Task: estimate the ML-DFT-r2SCAN result for CoZrMg2 (P4mm).
Answer: interband ε2 (2 eV) 20

Q: What does ML-DFT-r2SCAN give for Al2Y5Sb (I4/mcm)?
A: The interband ε2 (2 eV) is 13.